a-Zr₀.₆₁La₀.₃₉O₀.₉₀₂N₀.₆₀₂ | ML-r2SCAN+rVV10 (remark: a learned potential made the glass) | Young's modulus: 107 GPa
amorphous 89TeO₂-11TiO₂ (mol%) | ML-r2SCAN+rVV10 (remark: a learned potential made the glass) | Young's modulus: 48.3 GPa
Mo₉₁B₉ amorphous alloy | ML-DFT-r2SCAN (remark: a learned potential made the glass; the modulus is about 15% above a fully relaxed glass's) | Young's modulus: 182 GPa
a-Fe₄₅B₃₁P₂₄ | ML-DFT-r2SCAN (remark: a learned potential made the glass; the modulus is about 15% above a fully relaxed glass's) | Young's modulus: 183 GPa
a-Sb₁₅Si₁₂S₇₀Te₃ | ML-r2SCAN+rVV10 (remark: a learned potential made the glass) | Young's modulus: 14.4 GPa
amorphous La66P34 oxide | ML-r2SCAN+rVV10 (remark: a learned potential made the glass) | Young's modulus: 69 GPa
a-In₃₄Sb₁₁Se₃₉Te₁₆ | ML-r2SCAN+rVV10 (remark: a learned potential made the glass) | Young's modulus: 30.0 GPa
a-B₃₉N₄₄H₁₇ (ρ = 2.415 g/cm³) | ML-r2SCAN+rVV10 (remark: a learned potential made the glass) | Young's modulus: 236 GPa
amorphous 72.6SiO₂-17.8B₂O₃-9.6P₂O₅ (mol%) | ML-r2SCAN+rVV10 (remark: a learned potential made the glass) | Young's modulus: 49.7 GPa
Ca₅₀Ni₃₃Ta₁₇ amorphous alloy | ML-DFT-r2SCAN (remark: a learned potential made the glass; the modulus is about 15% above a fully relaxed glass's) | Young's modulus: 31.3 GPa
a-Si₀.₅₃Ca₀.₃₅Al₀.₁₂O₀.₉₁₄N₀.₄₅ | ML-r2SCAN+rVV10 (remark: a learned potential made the glass) | Young's modulus: 106 GPa
a-Si₇₆N₁₆H₈ (ρ = 2.370 g/cm³) | ML-r2SCAN+rVV10 (remark: a learned potential made the glass) | Young's modulus: 121 GPa
amorphous Si65Mg35 oxide | ML-r2SCAN+rVV10 (remark: a learned potential made the glass) | Young's modulus: 82 GPa
amorphous 23.3In₂O₃-41.5SnO₂-32.7WO₃-2.5Ga₂O₃ (mol%) | ML-r2SCAN+rVV10 (remark: a learned potential made the glass) | Young's modulus: 91 GPa
a-Si₁₀Ag₁₁Te₇₂Ge₇ | ML-r2SCAN+rVV10 (remark: a learned potential made the glass) | Young's modulus: 25.1 GPa
Ni₈₉B₇Pd₄ amorphous alloy | ML-DFT-r2SCAN (remark: a learned potential made the glass; the modulus is about 15% above a fully relaxed glass's) | Young's modulus: 124 GPa
amorphous 73.9ZrO₂-8.7Al₂O₃-17.4TiO₂ (mol%) | ML-r2SCAN+rVV10 (remark: a learned potential made the glass) | Young's modulus: 140 GPa
a-Zr₄₈H₂₆Si₂₆ (ρ = 2.333 g/cm³) | ML-r2SCAN+rVV10 (remark: a learned potential made the glass) | Young's modulus: 128 GPa
a-Hf₀.₅₃Si₀.₄₇O₀.₈N₀.₈ | ML-r2SCAN+rVV10 (remark: a learned potential made the glass) | Young's modulus: 154 GPa
amorphous Si46Sb28Sr26 oxide | ML-r2SCAN+rVV10 (remark: a learned potential made the glass) | Young's modulus: 63 GPa
amorphous Fe73B19N8 | ML-DFT-r2SCAN (remark: a learned potential made the glass; the modulus is about 15% above a fully relaxed glass's) | Young's modulus: 178 GPa
a-Ge₃₃Sb₁₇Se₅₀ | ML-r2SCAN+rVV10 (remark: a learned potential made the glass) | Young's modulus: 25.9 GPa
amorphous Hf62La38 oxynitride with 50% N | ML-r2SCAN+rVV10 (remark: a learned potential made the glass) | Young's modulus: 113 GPa
Co₅₅Fe₂₀B₁₇Ge₈ amorphous alloy | ML-DFT-r2SCAN (remark: a learned potential made the glass; the modulus is about 15% above a fully relaxed glass's) | Young's modulus: 163 GPa